# Values estimated by a neural network (not simulated directly)

[ML-r²SCAN] GdMg (#221): reflectance (450 nm) = 50.1 %
[ML-r²SCAN] CaHf2Zn (#166): reflectance (450 nm) = 52.6 %
[ML-r²SCAN] SrYSi2 (#38): reflectance (450 nm) = 42.2 %
[ML-r²SCAN] YCrGe (P4/nmm): reflectance (450 nm) = 44.3 %
[ML-r²SCAN] Si2InSn2 (P4/mbm): reflectance (450 nm) = 75.2 %
[ML-r²SCAN+rVV10] NiFe3Te8 (#20): reflectance (450 nm) = 46.6 %
[ML-r²SCAN] Ca2Pd3MgAs4 (P-4m2): reflectance (450 nm) = 31.7 %
[ML-r²SCAN] Mg2Pt2P (#127): reflectance (450 nm) = 50.8 %
[ML-r²SCAN+rVV10] Ba2Rh3CuBi4 (#87): reflectance (450 nm) = 35.2 %
[ML-r²SCAN] La7Pt4Au (#8): reflectance (450 nm) = 33.9 %
[ML-r²SCAN] MoIn6Pd2 (C2/m): reflectance (450 nm) = 61.4 %
[ML-r²SCAN] BaPd2Ge2 (#63): reflectance (450 nm) = 41.8 %
[ML-r²SCAN] Sr2Ir3As4 (#69): reflectance (450 nm) = 45.1 %
[ML-r²SCAN] Ti8NH2 (P-3m1): reflectance (450 nm) = 51.4 %
[ML-r²SCAN] TbIrSb2 (#129): reflectance (450 nm) = 46.7 %
[ML-r²SCAN] Sr2MgPd3Bi4 (#115): reflectance (450 nm) = 40.2 %
[ML-r²SCAN] Sc2Ni3Cu (#123): reflectance (450 nm) = 45.8 %
[ML-r²SCAN] Ba2BrAg (#11): reflectance (450 nm) = 23.1 %
[ML-r²SCAN] ZnLa2N2 (#71): reflectance (450 nm) = 26.7 %
[ML-r²SCAN] Ba2Au6Al3 (#167): reflectance (450 nm) = 50.2 %
[ML-r²SCAN] La3Rh7Sb4 (#12): reflectance (450 nm) = 46.4 %
[ML-r²SCAN] V4N3 (Cmmm): reflectance (450 nm) = 58.0 %
[ML-r²SCAN] TiAgRh (#28): reflectance (450 nm) = 53.0 %
[ML-r²SCAN] U2Mo (#12): reflectance (450 nm) = 63.4 %